Estimates, from a fitted model

For each compound: ML-estimated Debye temperature [K]; ML-estimated thermal conductivity λ [W/(m K)]
Ca1 Ni1 Si3: 490 32.2
lead barium oxide Pb0.2Ba0.8O1.968: 284 1.26
copper zinc vanadium oxide Cu1.4Zn0.6V2O7: 398 2.26
nickel telluride Ni2Te: 261 17.0
CoGeNi2: 325 20.6
InGa4Co intermetallic: 281 22.6
YSn: 281 22.4
Fe3Ge0.92Si0.08 [P6_3/mmc]: 387 12.0
beryllium cobalt platinum fluoride BeCo3Pt3F20: 293 2.42
molybdenum titanium aluminum nitride Mo2Ti2AlN3: 608 13.7
Hf(SeO4)2: 343 3.34
SrAl0.9Si0.1Ge: 261 10.6
Pd1 Sb1 Si1: 291 10.4
V5Si2.4P0.6: 562 8.5
barium hafnium oxide Ba6HfO8: 300 1.31
Mn(CW)2: 449 17.1